Pd3Te2Y6 in R-3 / ML-r2SCAN meta-GGA / atomic volume 27 Å3/atom
Au3 In1 Sr2 in Cm / ML-DFT (PBEsol) / atomic volume 25 Å3/atom
MgZnMn4Sc8 in C2/m / ML-r2SCAN meta-GGA / atomic volume 20 Å3/atom
F1 Ge2 S4 in Cmcm / ML-r2SCAN+rVV10 / atomic volume 23 Å3/atom
O2 S1 Sm2 in P-3m1 / ML-r2SCAN meta-GGA / atomic volume 18 Å3/atom
N9 Pu2 Ti2 Y5 in Fm-3m / ML-r2SCAN meta-GGA / atomic volume 14 Å3/atom
Hf7 O16 Sr2 in R-3 / ML-r2SCAN meta-GGA / atomic volume 12 Å3/atom
Al1 La1 O1 Sr1 in Amm2 / ML-DFT (PBEsol) / atomic volume 24 Å3/atom
Ag2 F6 Mn1 Ni1 in Fm-3m / ML-r2SCAN+U / atomic volume 13 Å3/atom
At6 Sn1 Tl4 in Pbam / ML-r2SCAN+rVV10 / atomic volume 41 Å3/atom
Ba4 Ni6 O14 in R3 / ML-HSE06 hybrid DFT / atomic volume 13 Å3/atom
MnTi3S6 in P6322 / ML-r2SCAN meta-GGA / atomic volume 18 Å3/atom
Ca3RhPt4 in Immm / ML-r2SCAN meta-GGA / atomic volume 19 Å3/atom
Ag1 Mg1 Pt1 Zn1 in F-43m / ML-r2SCAN meta-GGA / atomic volume 16 Å3/atom
As1 Se5 in P-3m1 / ML-r2SCAN+rVV10 / atomic volume 24 Å3/atom
H2 Li1 O4 P1 in P21 / ML-r2SCAN meta-GGA / atomic volume 10.2 Å3/atom